Machine-learning estimates (not simulated directly)

ML-r²SCAN predicts that MnNi2Al3 (space group Cmmm) has a reflectivity at 550 nm of 48.1 %.
ML-r²SCAN gives YIrPtZn (space group No. 216) a reflectivity at 550 nm of 59.3 %.
ML-r²SCAN predicts that Th5TiIn4 (space group P4/mmm) has a reflectivity at 550 nm of 62.7 %.
ML-r²SCAN gives Sr<sub>3</sub>Y<sub>3</sub>Ga<sub>3</sub>Si<sub>4</sub>Sn<sub>3</sub> (space group No. 65) a reflectivity at 550 nm of 47.7 %.
ML-r²SCAN gives L12 NaPb<sub>3</sub> a reflectivity at 550 nm of 83.8 %.
ML-r²SCAN gives RbSb7 (space group R-3m) a reflectivity at 550 nm of 57.3 %.
ML-r²SCAN predicts that LaY<sub>2</sub>Sc<sub>3</sub>IrAu (space group No. 216) has a reflectivity at 550 nm of 53.6 %.
ML-r²SCAN predicts that Ba2Ga12Ti5 (space group R-3m) has a reflectivity at 550 nm of 55.8 %.
ML-r²SCAN gives SrMgBe3 (space group P42/mmc) a reflectivity at 550 nm of 62.4 %.
ML-r²SCAN gives V<sub>2</sub>Au (space group No. 136) a reflectivity at 550 nm of 59.9 %.
ML-r²SCAN predicts that La2PdTl3 (space group Fmmm) has a reflectivity at 550 nm of 51.2 %.
ML-r²SCAN predicts that CaZr<sub>6</sub>Sc (space group No. 123) has a reflectivity at 550 nm of 56.5 %.